Estimated by a model fitted to DFT

hexagonal BN (P63/mmc, No. 194), migration of the Pd interstitial, 2+ charge state by ML-DFT (r2SCAN) => migration barrier 0.48 eV
YOF (R-3m), As migration by the interstitial mechanism, rhombohedral, charge +1 by ML-estimated DFT (r2SCAN) => migration barrier 1.54 eV
tetragonal SnO (P4/nmm, No. 129), migration of the Zr interstitial, 4+ charge state by ML-estimated hybrid DFT (HSE06) => migration barrier 1.29 eV
monoclinic ZrO2 (P21/c, No. 14), diffusion of Zr-site Cu via Zr vacancies, 6- charge state by ML-DFT (r2SCAN) => migration barrier 2.2 eV
Ge (Fd-3m), Ti migration by the vacancy mechanism, diamond-cubic, on Ge's site, paired with a vacancy of Ge, charge 0 by estimated hybrid DFT (HSE06) => migration barrier 1.3 eV
SiC (P63mc), Ru migration by the interstitial mechanism, 4H, charge +1 by ML-predicted DFT (r2SCAN) => migration barrier 2.29 eV
CdTe (F-43m), Sn migration by the vacancy mechanism, zinc-blende, on Cd's site, paired with a vacancy of Cd, charge -2 by ML-estimated DFT (r2SCAN) => migration barrier 1.34 eV
fluorite-type NiSi2 (Fm-3m, No. 225), diffusion of Ni-site P via Ni vacancies by ML-predicted DFT (r2SCAN) => migration barrier 2.62 eV